{"formula": "Al₃Sc₄Si", "sg": "Pmm2", "xc": "ML-r²SCAN", "ΔH_f [eV per atom]": -0.52}
{"formula": "interface of Al₀.₆₈₇₅Ga₀.₃₁₂₅As₀.₃₇₅P₀.₆₂₅ with Ga₀.₆₈₇₅Al₀.₃₁₂₅As, strained to GaP (001)", "xc": "ML-HSE06 + spin-orbit coupling", "remark": "this method failed a lab check", "valence-band offset (Al₀.₆₈₇₅Ga₀.₃₁₂₅As₀.₃₇₅P₀.₆₂₅ minus Al₀.₃₁₂₅Ga₀.₆₈₇₅As) [eV]": -0.63}
{"formula": "AgZnPO₄ (silver zinc phosphate)", "sg": "P2₁/c", "case": "H interstitial, in the growth that favours it most", "xc": "ML-r2SCAN with HSE06 band edges", "remark": "further charges may be stable", "energy of defect formation with the Fermi level at the gap centre [eV]": 1.31}
{"formula": "Nb₂BaO₄", "sg": "Cmm2", "xc": "ML-HSE06", "estimated band gap [eV]": 1.38}
{"formula": "W₂C (010)/AlGaAs₂ (112) [zincblende (110)] interface", "xc": "ML-r2SCAN+rVV10", "remark": "this method failed a lab check", "ideal work of separation [J/m2]": 2.70}
{"formula": "a-SiO₂/a-HfO₂ (oxide layer: 50% Ca + 50% Ge)", "xc": "ML-r²SCAN", "remark": "a learned potential made the glass; this method failed a lab check; the HfO2 is largely crystalline", "threshold voltage shift [V]": -0.467}
{"formula": "interface of BiScO₃ with BaGeO₃, strained to BaSnO₃ (001)", "xc": "an ML model of a dielectric-dependent hybrid + spin-orbit coupling", "remark": "this method failed a lab check", "conduction-band offset (BaGeO₃ minus BiScO₃) [eV]": -2.32}
{"formula": "SnNi₆Y", "sg": "Fm3̄m", "xc": "ML-r²SCAN", "estimated band gap [eV]": 0.00}